Estimates for ideal, clean interfaces

P63/mcm Ti5Si3(10-10) on Fm-3m GeTe(111) by surrogate r2SCAN+rVV10 (remark: this method failed a lab check: work of separation) → W_sep 2.65 J/m2
iron platinum (001) (P4/mmm)/calcium tungstate (001) (I4_1/a) stack by surrogate r2SCAN+rVV10 (remark: this method failed a lab check: work of separation) → W_sep 1.52 J/m2
copper zinc silicon sulfide (010) (Pmn2_1)/AgCu2PS4(010) (Pmn2_1) stack by surrogate r2SCAN+rVV10 → W_sep 0.77 J/m2
gold(001) coating on VSi-terminated A15-structured trivanadium silicide (001) by surrogate r2SCAN+rVV10 (remark: this method has passed no lab check, and failed one on pairs that react) → W_sep 3.33 J/m2
diplatinum silicide (101) (I4/mmm)/calcium chromate (110) (I4_1/amd) stack by surrogate r2SCAN+rVV10 (remark: this method failed a lab check: work of separation) → W_sep 0.64 J/m2
Fm-3m Rb2O(111) on C2/c Ta2O5(100) by surrogate r2SCAN+rVV10 → W_sep 0.55 J/m2
Cu2HgSiTe4(110) (I-42m)/cesium auride (110) (Pm-3m) stack by surrogate r2SCAN+rVV10 → W_sep 0.67 J/m2
sodium chloride (100) (Fm-3m)/Sm2O2Se(01-11) (P-3m1) stack by surrogate r2SCAN+rVV10 → W_sep 0.45 J/m2
trinickel silicide (100) (Pm-3m)/barium hexafluoronickelate(IV) (10-10) (R-3m) stack by surrogate r2SCAN+rVV10 (remark: this method failed a lab check: work of separation) → W_sep 2.21 J/m2
Fd-3m Pd13Te3(111) on R-3m Sr3P2O8(0001) by surrogate r2SCAN+rVV10 (remark: this method failed a lab check: work of separation) → W_sep 0.92 J/m2
Pm-3m BaMoO3(100) on Pm-3m HoTl(100) by surrogate r2SCAN+rVV10 → W_sep 3.45 J/m2
Ta2Ni(101) (I4/mcm)/titanium monosilicide (001) (Pnma) stack by surrogate r2SCAN+rVV10 → W_sep 3.85 J/m2
lanthanum(111) (Fm-3m)/hafnium oxide (111) (Fm-3m) stack by surrogate r2SCAN+rVV10 (remark: this method failed a lab check: work of separation) → W_sep 1.65 J/m2
cesium lead bromide (010) (Pnma)/lanthanum oxysulfide (01-11) (P-3m1) stack by surrogate r2SCAN+rVV10 → W_sep 0.64 J/m2
zirconium disilicide (010) (Cmcm)/alumina(100) (C2/m) stack by surrogate r2SCAN+rVV10 (remark: this method failed a lab check: work of separation) → W_sep 0.95 J/m2
scandium monosilicide (010) (Cmcm)/ruthenium dioxide (100) (P4_2/mnm) stack by surrogate r2SCAN+rVV10 → W_sep 3.53 J/m2